SiZrBO$_{x}$ glass (Si:Zr:B = 46:42:12) by ML-r²SCAN+rVV10 (remark: a learned potential made the glass) -> formation energy per atom (E$_{form}$) -3.2 eV/atom
SrO(001) covered by Zn(0001) by ML-r²SCAN+rVV10 (remark: this method failed a lab check) -> ideal work of separation (W$_{sep}$) 0.8 J/m²
SbTe$_{2}$Ir$_{6}$ (space group Ima2) by ML-PBEsol+SOC -> resistivity ρ at 300 K 76 uOhm cm
Na3ScPu2Te6 (space group C2/m) by ML-HSEsol (remark: without LO-TO splitting) -> highest-frequency Γ mode without LO–TO splitting 195 cm⁻¹
Pt$_{6}$NbSc (space group P4/mmm) by ML-DFT-r2SCAN -> ω$_{p}$ 2.1 eV
crystalline Ta$_{3}$AlC$_{4}$ on top of a-HfSiO$_{4}$, with 7 interfacial O atoms per nm² by ML-DFT-r2SCAN (remark: a learned potential made the glass; this method failed a lab check) -> effective work function of the metal on the dielectric 4.2 eV
Ru(0001) contact to 1L antimonene by ML-r²SCAN+rVV10 -> unrelaxed work of adhesion 1.9 J/m²
PdSn$_{3}$Br$_{4}$O$_{2}$ (space group Immm), (1 0 0)-oriented surface, from the bulk band edges by ML-DFT-r2SCAN -> ionization energy 5.8 eV
MoIn$_{2}$Nb$_{2}$HfO$_{11}$ (space group C222$_{1}$), (0 1 0)-oriented surface, from the bulk band edges by ML-DFT-HSE06 -> ionization energy 5.7 eV
Ba16CuHf3O24 (space group P-1), (1-10) surface by ML-DFT-r2SCAN -> ionization energy 3.4 eV
Zn$_{4}$MgTe$_{4}$S (space group Imm2), Li substituting for Zn by ML-DFT-HSE06 (remark: further charges may be stable) -> (0/-) defect level above the top of the valence band 0.1 eV
In$_{0.0625}$Al$_{0.75}$Ga$_{0.1875}$N/GaN heterojunction, coherently strained to (10$\bar{1}$0)-oriented GaN by ML-HSE06+SOC (remark: this method failed a lab check) -> valence band discontinuity ΔE$_{v}$ (positive if higher in In$_{0.0625}$Al$_{0.75}$Ga$_{0.1875}$N) -0.4 eV
AlCu$_{3}$As$_{2}$ (space group I$\bar{4}$2d), (1 0 2)-oriented surface by ML-r²SCAN+rVV10 -> surface energy per unit area 0.8 J/m²
K$_{3}$DyP$_{2}$O$_{8}$ (space group P2$_{1}$/m), (1 0 0)-oriented surface by ML-DFT-r2SCAN -> surface energy per unit area 0.4 J/m²
Sc$_{4}$GeTeS$_{7}$ (space group R$\bar{3}$m), Ga substituting for Ge by ML-r²SCAN+rVV10 with HSE06 band edges (remark: further charges may be stable) -> (0/-) defect level above the top of the valence band 0.2 eV
ordered AlSb$_{0.5}$As$_{0.5}$ (space group I$\bar{4}$2d), Zn substituting for Al, optimal growth conditions for forming the defect by ML-r²SCAN+rVV10 with HSE06 band edges (remark: further charges may be stable) -> formation energy with the Fermi level at midgap 0.1 eV